Approximate values from a learned model for real and hypothetical materials (not simulated directly):

amorphous B0.54Si0.32Ba0.14O1.59; ML-r²SCAN with HSE06's shift (remark: a learned potential made the glass; this method failed a lab check); estimated optical band gap (Tauc): 6.93 eV
amorphous Zr0.66Sc0.34O1.83; ML-r²SCAN with HSE06's shift (remark: a learned potential made the glass; this method failed a lab check); estimated optical band gap (Tauc): 5.15 eV
amorphous Ge28Hf10S44Te18; ML-r²SCAN with HSE06's shift (remark: a learned potential made the glass; this method failed a lab check); estimated optical band gap (Tauc): 1.22 eV
amorphous Ti0.83Ta0.09Nb0.08O2.085; ML-r²SCAN with HSE06's shift (remark: a learned potential made the glass; this method failed a lab check); estimated optical band gap (Tauc): 4.03 eV
amorphous Ge4Hf48S35W13; ML-r²SCAN with HSE06's shift (remark: a learned potential made the glass; this method failed a lab check); estimated optical band gap (Tauc): 2.79 eV
amorphous Y0.4La0.32Zr0.28OxNy (N/(N+O) = 0.29); ML-r²SCAN with HSE06's shift (remark: a learned potential made the glass; this method failed a lab check); estimated optical band gap (Tauc): 3.32 eV
amorphous Y0.53Sr0.47OxNy (N/(N+O) = 0.63); ML-r²SCAN with HSE06's shift (remark: a learned potential made the glass; this method failed a lab check); estimated optical band gap (Tauc): 2.45 eV
amorphous As42Si5Te53; ML-r²SCAN with HSE06's shift (remark: a learned potential made the glass; this method failed a lab check); estimated optical band gap (Tauc): 0.75 eV